These calculated values have been blurred a little, so none is exact

HfO2 in Pca21, Si occupying one Hf site with an empty O lattice site as its nearest neighbour by approximate HSE06 -> binding energy (positive if they attract) (Si_Hf(0) + v_O(+2) → Si_Hf–v_O(+2)) 1.68 eV
ZrO2 in P21/c, C migration by the interstitial mechanism, monoclinic, charge +4 by approximate r2SCAN -> kinetic barrier to long-range diffusion (along [0 0 1]) 0.72 eV
β-Ga2O3, N_O-Ga_i complex by approximate HSE06 -> position of the +2/0 level above the VBM 3.92 eV
C in Fd-3m, nearest-neighbor pair of substitutional Sn on the C sublattice and an O_C substitution by approximate HSE06 -> binding energy for O_C(-2) + Sn_C(0) → O_C–Sn_C(-2) 5.14 eV
4H-SiC in P63mc, complex of an Al atom occupying a Si site and an extra, interstitial C atom by approximate HSE06 -> transition level above valence band (+1/0) 1.28 eV
hafnon (HfSiO4), Si replacing a Hf atom by approximate HSE06 -> (-1/-2) level measured from the valence band maximum 4.98 eV
α-Al2O3, Cl_O substitution paired with gallium at an aluminum site by approximate HSE06 (remark: the host may rearrange around Cl_O(-1); some electrons of Ga_Al(-2) may be the host's own) -> complex binding energy with E_F at the conduction band's bottom 1.27 eV
rock-salt MgO, Al on the Mg sublattice and an interstitial H atom on neighbouring sites by approximate HSE06 -> binding energy (positive if they attract) (Al_Mg(+1) + H_i(-1) → Al_Mg–H_i(0)) 0.68 eV
bulk hexagonal BN, N at a site normally held by B and Mg on the B sublattice on neighbouring sites by approximate HSE06 (remark: Mg_B–N_B(-2) has rearranged away from the named sites; some electrons of Mg_B–N_B(-2) may be the host's own; the host may rearrange around Mg_B–N_B(-2); the host may rearrange around N_B(-1)) -> fixed-charge binding energy (q = -2) 0.7 eV
silicon, nearest-neighbour pair of an interstitial C atom and the Te-on-Si substitution by approximate HSE06 (remark: the host may rearrange around Te_Si–C_i(+1)) -> +2/+1 charge-state transition energy above the VBM 0.33 eV
ZnTe in F-43m, nickel migration by the vacancy mechanism, zinc-blende, on Zn's site, paired with a vacancy of Zn, charge -2, unpaired electrons: 2 by approximate r2SCAN -> rate-limiting migration barrier (in all three dimensions) 1.46 eV
wurtzite AlN, missing aluminum atom beside silicon in place of one aluminum atom by approximate HSE06 (remark: v_Al can rearrange into a lower defect) -> binding energy evaluated at the conduction band's bottom 1.74 eV
wurtzite GaN, nearest-neighbor pair of S substituting for N and In substituting for Ga by approximate HSE06 -> equilibrium binding energy at the valence band's top -0.22 eV
molybdenite (MoS2) in P63/mmc, V_Mo-H_i pair by approximate HSE06 (remark: v_Mo–H_i(-3) may not be converged; v_Mo(-3) may not be converged) -> complex binding energy with E_F at the conduction band's bottom 1.87 eV